Note: every value here is a machine-learned estimate of the named method's result; none was calculated or measured. Some random noise has been added.

With exchange and correlation described by ML-r2SCAN, the separation energy per unit area (after relaxation, impurity kept on the side that minimizes the energy) for the Pt(001)/Hf-ended orthorhombic perovskite-type SrHfO3(010) boundary decorated with C at an areal density of 10.5 nm^-2 (remark: not checked against measurements) is 1.1 J/m2.
Question: For the Ta(110)/AlF3(10-10) (rhombohedral trifluoride structure) boundary decorated with F impurities at 5.8e14 cm⁻² (remark: this method failed a lab check: a work of adhesion's change between two substrates), what is the work of adhesion (energy per area to part the interface into relaxed surfaces, leaving the impurity where the energy is lower) in ML-r2SCAN+rVV10? Answer: about 0.6 J/m².
The ML-r2SCAN+rVV10 data give the relaxed separation work (lower of the values for leaving the impurity on the film or on the substrate) for Au(111)/zircon-type YVO4(100) with 1.1e15 atoms/cm² of O between film and substrate (remark: this method failed a lab check: a work of adhesion's change between two substrates) as 0.4 J/m².
We consider Al(001) in contact with HfSi2(111) (C49 structure) across an interface containing C impurities at 3.9e14 cm⁻² (remark: not checked against measurements), for which the ML-r2SCAN relaxed adhesion energy (work per area to split the interface, minimized over which surface keeps the impurity) is 1.3 J/m2.
Within ML-r2SCAN, the work of separation (relaxed, with the impurity staying on whichever surface gives the lower energy) for the Co(0001)/X1 oxyorthosilicate-type La2SiO5(100) interface after the addition of Cl at a dose of 3.8e14 cm^-2 (remark: not checked against measurements) comes to 0.08 J/m2.
In the case of the Ag(001)-on-Al2O3(0001) (corundum structure) interface carrying P at an areal density of 10.2 nm^-2 (remark: this method failed a lab check: a work of adhesion's change between two substrates), the separation energy per unit area (after relaxation, impurity kept on the side that minimizes the energy) from ML-r2SCAN+rVV10 is 0.8 J/m².
This section concerns the Pd(111)/ZnWO4(010) (wolframite structure) interface after the addition of Cl at a dose of 5.1e14 cm^-2 (remark: this method failed a lab check: a work of adhesion's change between two substrates), whose interfacial work of separation in ML-r2SCAN+rVV10 is about 0.39 J/m².
Evaluating the relaxed work of adhesion for W(110) deposited over a sheet density of 9.4e14 O atoms per cm² on Hf-ended aluminium diboride-type HfB2(0001) (remark: this method has passed no lab check, and failed one on pairs that react) with ML-r2SCAN+rVV10 gives 1.5 J/m2.
Our ML-r2SCAN estimate of the relaxed work of separation (impurity left on the energetically preferred surface) for Pd(111) on RuO2(110) (rutile structure) with 11.5 atoms/nm² of S trapped beneath the film (remark: not checked against measurements) is 0.48 J/m2.
For the Be(0001)/rutile-type MgF2(101) boundary decorated with S at a dose of 5.9e14 cm^-2 (remark: this method failed a lab check: a work of adhesion's change between two substrates), the ML-r2SCAN+rVV10 relaxed work of separation is about 0.5 J/m².
At the ML-r2SCAN+rVV10 level, the interfacial work of separation for the Pt(001)/monoclinic tungsten trioxide-type WO3(010) stack with N at 0.25 monolayer coverage between the layers (remark: this method failed a lab check: a work of adhesion's change between two substrates) is about 0.49 J/m2.
With the ML-r2SCAN functional, the work of separation (relaxed separated slabs minus the joined interface, per unit area, with the impurity on its preferred side) for a layer of AgMg(110) on a substrate of wurtzite-type GaN(10-10) with Cl at 0.17 monolayer coverage sandwiched between them (remark: not checked against measurements) works out to 0.9 J/m2.
For the work of adhesion (energy per area to part the interface into relaxed surfaces, leaving the impurity where the energy is lower) for Hf(0001) deposited over Al at 8.6 atoms per nm² on Ta2C(01-11) (anti-CdI2 structure) (remark: not checked against measurements), the ML-r2SCAN value is 3.5 J/m².
Next is Pt(001) in contact with zircon-type HfSiO4(100) across an interface containing a sheet density of 1.3e15 H atoms per cm² (remark: this method failed a lab check: a work of adhesion's change between two substrates), where ML-r2SCAN+rVV10 puts the relaxed adhesion energy (work per area to split the interface, minimized over which surface keeps the impurity) at 0.5 J/m².
The entry for O-ended PtCoO2(0001) (delafossite structure) coated with Pd(001), with a sheet density of 1.1e15 O atoms per cm² at the boundary (remark: not checked against measurements) records the ML-r2SCAN relaxed film-substrate work of separation as 0.22 J/m2.
We report the ML-r2SCAN relaxed separation work (lower of the values for leaving the impurity on the film or on the substrate) for an overlayer of RuAl(110) on Sr-ended orthorhombic perovskite-type SrHfO3(101) with B at an areal density of 4.5 nm^-2 at the buried interface (remark: not checked against measurements) as 1.8 J/m2.
In ML-r2SCAN+rVV10, the relaxed interfacial work of separation associated with Ir(001) on anti-CdI2-type Nb2C(01-11) with an amount of S equivalent to 0.54 ML trapped beneath the film (remark: this method has passed no lab check, and failed one on pairs that react) is 1.78 J/m2.
We report the ML-r2SCAN+rVV10 relaxed separation energy per unit area for the Ag(111)/ζ-Fe2N-type W2C(101) boundary decorated with B impurities at 1.4e15 cm⁻² (remark: this method has passed no lab check, and failed one on pairs that react) as 1.62 J/m².
